formula	space group	system	method	result
Ca<sub>3</sub>Ni<sub>2</sub>As<sub>3</sub>	Ibam, orthorhombic	-	ML-DFT-r2SCAN	ε<sub>2</sub> at 633 nm 10.9
Sc2HfO5	Cmc21	at 300 K	ML-DFT-r2SCAN	percent of heat-carrying phonon scattering due to four-phonon processes 5.05
tetragonal barium triselenide (100) with a cubic niobium (110) overlayer	-	-	ML-r²SCAN+rVV10	interfacial dipole shift -0.38 eV
C10H21NO3	P21	-	ML-r²SCAN+rVV10 shifted to the HSE06 gap	E<sub>onset</sub> (direct absorption, α = 1/μm) 7.04 eV
Rb<sub>2</sub>Li<sub>9</sub>Al<sub>3</sub>H<sub>20</sub>	R3, rhombohedral	-	ML-r²SCAN+rVV10	m<sub>n</sub>* parallel to the (001) plane 0.73 m₀
N<sub>11</sub>H<sub>14</sub>O<sub>4</sub>	P2<sub>1</sub>, monoclinic	-	ML-r²SCAN+rVV10	mean atomic volume 8.34 A^3/atom
La<sub>3</sub>Cu<sub>2</sub>In	P4/mmm, tetragonal	-	ML-DFT-r2SCAN	DFT+SOC formation energy -0.28 eV/atom
Pt<sub>2</sub>RhGe	I4/mcm, tetragonal	-	ML-DFT-r2SCAN	reflectance at 550 nm 60.6 %
Y<sub>12</sub>Co<sub>6</sub>Au	Im-3, cubic	-	ML-DFT-r2SCAN	volumetric mass density 5.93 g/cc
RhSn<sub>3</sub>Sb<sub>2</sub>	Immm, orthorhombic	-	ML-r²SCAN+rVV10	DFT+SOC formation energy -0.12 eV/atom
La<sub>2</sub>VO<sub>5</sub>	Pnma, orthorhombic	-	ML-r²SCAN+U	min(E<sub>non</sub>-FM) − E<sub>FM</sub> -3 meV per magnetic atom
Fe6CaMn5	Cmmm	-	ML-DFT-r2SCAN	stiffness coefficient c<sub>12</sub> 44 GPa
Ba3CaY2Ge6	I4mm	-	ML-DFT-r2SCAN	unscreened Drude plasma frequency ħω_p 2.09 eV
La<sub>2</sub>CrSbO<sub>8</sub>	Cmmm, orthorhombic	-	ML-r²SCAN+U shifted to the HSE06 gap	predicted offset of the absorption onset above the band gap 0.207 eV
Sc<sub>2</sub>IrAuGa<sub>4</sub>	Amm2, orthorhombic	-	ML-DFT-r2SCAN	unscreened Drude plasma frequency ħω_p 4.02 eV
LaAcS<sub>3</sub>	Pnma, orthorhombic	-	ML-r²SCAN+rVV10 shifted to the HSE06 gap	Abbe coefficient 13.0
BaRh2Ni2	P-3m1	-	ML-DFT-r2SCAN	reflectivity at the bottom of the spectral dip 52.4 %
Y<sub>2</sub>RhMo<sub>2</sub>	C2/c, monoclinic	-	ML-DFT-r2SCAN	reflectance at 550 nm 56.2 %
Pd<sub>3</sub>Mo<sub>2</sub>In<sub>2</sub>	R-3m, rhombohedral	-	ML-DFT-r2SCAN	bulk modulus B 156 GPa
Li2BeGeS4	I-4	-	ML-DFT-HSE06	predicted minimum vertical gap between the valence and conduction bands 4.03 eV
Ta<sub>2</sub>VLa<sub>2</sub>O<sub>4</sub>	Cm, monoclinic	-	ML-r²SCAN+rVV10	predicted band gap including spin-orbit coupling 0.01 eV
Ti<sub>2</sub>Si<sub>2</sub>Al	P4<sub>2</sub>/mnm, tetragonal	-	ML-DFT-r2SCAN	reflectance at 450 nm 48.3 %
Pd2ZnSb	P4/mmm	-	ML-DFT-r2SCAN	position of the reflectivity dip 522 nm
ScGa<sub>4</sub>AgSe<sub>2</sub>S<sub>6</sub>	R-3m, rhombohedral	-	ML-DFT-r2SCAN	vibrational Helmholtz energy A<sub>vib</sub> at 50 K 36.0 meV/atom